Surrogate-model predictions

crystal & theory & remark & W$_{sep}$ [J/m²] \\
\hline
hexagonal Ru$_{2}$B$_{3}$(10-10)/cubic InP(110) junction & surrogate r²SCAN+rVV10 & this method failed a lab check: work of separation & 2.02 \\
hexagonal Ba$_{4}$Ta$_{2}$O$_{9}$(10-10)/orthorhombic RbO(001) junction & surrogate r²SCAN+rVV10 & - & 0.54 \\
tetragonal WSi$_{2}$(110)/trigonal CaZn$_{2}$As$_{2}$(10-11) junction & surrogate r²SCAN+rVV10 & this method failed a lab check: work of separation & 1.47 \\
I4/mmm MoSi2(001) on P63/mmc Ru(0001) & surrogate r²SCAN+rVV10 & - & 4.9 \\
monoclinic Al$_{2}$O$_{3}$(100)/orthorhombic Rb$_{2}$Se$_{3}$(010) junction & surrogate r²SCAN+rVV10 & - & 0.42 \\
Pm-3m ErMg(110) on Pmmn CuTe(001) & surrogate r²SCAN+rVV10 & - & 1.79 \\
CaCu5-type YCo$_{5}$(0001)/tetragonal InGaAs$_{2}$(100) [zincblende (110)] junction & surrogate r²SCAN+rVV10 & this method failed a lab check: work of separation & 2.24 \\
hexagonal ZrB$_{2}$(0001)/hexagonal Ti(10-11) junction & surrogate r²SCAN+rVV10 & - & 7.58 \\
tetragonal Mo$_{5}$Si$_{3}$(101)/rhombohedral NaBiO$_{3}$(0001) junction & surrogate r²SCAN+rVV10 & this method failed a lab check: work of separation & 4.87 \\
orthorhombic SrNbO$_{3}$(010)/cubic Ge(100) junction & surrogate r²SCAN+rVV10 & this method failed a lab check: work of separation & 1.81 \\
β-W(110)/ε-ZnO$_{2}$H$_{2}$(001) junction & surrogate r²SCAN+rVV10 & this method failed a lab check: work of separation & 2.1 \\
Fd-3m YNi2(111) on P-3m1 Sc2C(0001) & surrogate r²SCAN+rVV10 & - & 2.43 \\
I4/mmm Pt2Si(100) on Cmcm VB(010) & surrogate r²SCAN+rVV10 & - & 4.17 \\
tetragonal Ba$_{2}$Nb$_{5}$O$_{9}$(001)/tetragonal Ga$_{2}$AsP(100) [zincblende (110)] junction & surrogate r²SCAN+rVV10 & this method failed a lab check: work of separation & 0.87 \\
monoclinic HfSe$_{3}$(001)/cubic GaP(110) junction & surrogate r²SCAN+rVV10 & - & 0.37 \\
I4/mcm Zr2Ni(211) on R-3m Ba2NF(10-14) & surrogate r²SCAN+rVV10 & this method failed a lab check: work of separation & 1.62 \\